ML-HSE gives Hf3O3N2 (Immm) a formation enthalpy of -2.80 eV per atom.
ML-r2SCAN+rVV10 predicts that Tb5Sb3 (P63/mcm) has a plasma frequency ωp of 2.77 eV.
ML-HSE06 with spin–orbit coupling predicts that Al0.375Ga0.625As0.4375P0.5625/GaAs on GaAs(110) (remark: this method failed a lab check) has a conduction band lineup (second layer measured from the first layer) of -0.24 eV.
ML-HSE06 with spin–orbit coupling predicts that MgAg4Sn2Se2S5 (Cmc21) has a hole effective mass of 1.11 m_0.
ML-r2SCAN+rVV10 with HSE06 band edges gives Na(110) on BaO-ended BaSnO3(001) (cubic perovskite structure) an n-SBH of -0.58 eV.
ML-r2SCAN with HSE06 band edges gives the C_O defect in bodieite (Bi2(SO4)(TeO3)2) (remark: further charges may be stable) a trap level Et − Ev (-1/0) of 2.87 eV.
ML-r²SCAN predicts that Hg in the Al matrix (T = 800 K) has a ΔG_seg at grain boundaries of -0.42 eV.
ML-r²SCAN predicts that a-Al2O3 with a Ni3Sc metal gate (remark: a learned potential made the glass; this method failed a lab check) has an effective gate work function φm,eff of 3.97 eV.
ML-r2SCAN+U predicts that ZnNiTiO(PO4)2 (Pnma) (remark: without LO-TO splitting) has a highest Γ-point phonon frequency of 1194 cm-1.
ML-r2SCAN+D4 gives the (01-12) face of NaSc3Cl8 (R-3m) a work function Φ of 3.51 eV.
ML-RPBE predicts that the (100) face of Ba12Pt5P (C2/m) has a RPBE adsorption energy of O of -1.91 eV.
an ML model of a dielectric-dependent hybrid with spin–orbit coupling predicts that β-AlIn0.25Ga0.75O3/β-Al1.25In0.5Ga0.25O3, (001) orientation, at the in-plane lattice constant of β-Al0.75Ga1.25O3 (remark: this method failed a lab check) has a valence band lineup (first layer measured from the second layer) of -0.09 eV.
ML-r2SCAN+rVV10 with HSE06 band edges predicts that cubic CaSe(100) on top of cubic Ge(100), coincidence cell 2 has a valence band lineup (film measured from the substrate) of -1.92 eV.
ML-r²SCAN predicts that CrRu3Ge2 (P4/mmm) has a plasma frequency ωp of 4.02 eV.
ML-r²SCAN predicts that non-crystalline lanthanum hafnium zirconium silicon oxynitride (La0.42Hf0.3Zr0.19Si0.09O0.895N0.597) (remark: a learned potential made the glass) has a static relative permittivity εr of 24.0.
ML-r2SCAN with HSE06 band edges gives the CdZnTe2(110)/VPt3 interface (remark: this method failed a lab check) an n-SBH of 0.56 eV.
ML-r²SCAN predicts that a single N ↔ B site swap in (N2H5)(BF4) (I4/mmm) (charge: 0) has a swap energy ΔE_swap for two nearby atoms of 5.60 eV.
ML-HSE predicts that C14H17ClN2OSe2 (P-1) has a predicted Eg of 3.23 eV.
ML-r2SCAN with HSE06's shift gives non-crystalline Hf0.67Zn0.21Ti0.12O1.79 (remark: a learned potential made the glass; this method failed a lab check) a predicted E_Tauc of 4.36 eV.
ML-r2SCAN and HSE06 predicts that AgMoO2(AsO4) (R-3) has an ion-clamped dielectric constant of 4.38.
ML-r2SCAN+rVV10 predicts that Cs2ZnGeS4 (Fddd) has a formation enthalpy of -1.11 eV per atom.
ML-r2SCAN+rVV10 gives cubic LuMg(100)/rhombohedral SrNiF6(11-20) (remark: this method failed a lab check) an interface separation energy of 6.33 J m-2.
ML-r2SCAN+rVV10 with HSE06 band edges gives 1L-GeS/ZrSiSe (remark: this method failed a lab check) an n-SBH of 1.69 eV.
ML-r2SCAN+rVV10 with HSE06 band edges predicts that tetragonal Ba3TiS5(001) on top of tetragonal Ba2ZrO4(001) has a valence band lineup (film measured from the substrate) of 1.91 eV.